Surrogate-model predictions

{"compound": "R-3m YOF(0001) on I-42d AgGaS2(110)", "method": "ML-estimated r²SCAN+rVV10", "W_sep [J m-2]": 0.33}
{"compound": "R-3m Sr2NI(0001)/P-3m1 MgI2(0001) interface", "method": "ML-estimated r²SCAN+rVV10", "W_sep [J m-2]": 0.16}
{"compound": "P4/mbm YB4(110) on P6322 Ni3N(11-21)", "method": "ML-estimated r²SCAN+rVV10", "W_sep [J m-2]": 3.78}
{"compound": "Pm-3m SrMg(111)/P-3m1 CaMg2N2(0001) interface", "method": "ML-estimated r²SCAN+rVV10", "remark": "this method failed a lab check: work of separation", "W_sep [J m-2]": 1.02}
{"compound": "Fm-3m Cu(111)/P41212 Ti5Si4(101) interface", "method": "ML-estimated r²SCAN+rVV10", "W_sep [J m-2]": 3.15}
{"compound": "Pm-3m PrMg(110)/Pnma LaScO3(001) interface", "method": "ML-estimated r²SCAN+rVV10", "remark": "this method failed a lab check: work of separation", "W_sep [J m-2]": 1.78}
{"compound": "F-43m InAs(110)/P21/m HfS3(001) interface", "method": "ML-estimated r²SCAN+rVV10", "W_sep [J m-2]": 0.25}
{"compound": "P-62m Yb3Si5(10-11)/P42/mnm Ti2N(110) interface", "method": "ML-estimated r²SCAN+rVV10", "W_sep [J m-2]": 3.63}
{"compound": "Pm-3m MgAu(111) on Pbam Ru5Si3(110)", "method": "ML-estimated r²SCAN+rVV10", "W_sep [J m-2]": 2.86}
{"compound": "I-42d CuBS2(103)/R-3m KPrS2(0001) interface", "method": "ML-estimated r²SCAN+rVV10", "W_sep [J m-2]": 0.46}
{"compound": "Pnma P2O5(100)/R-3m SrZrN2(10-14) interface", "method": "ML-estimated r²SCAN+rVV10", "W_sep [J m-2]": 0.63}
{"compound": "I4/mcm Hf2Ge(101)/P-3m1 Ni2In3(01-11) interface", "method": "ML-estimated r²SCAN+rVV10", "W_sep [J m-2]": 2.54}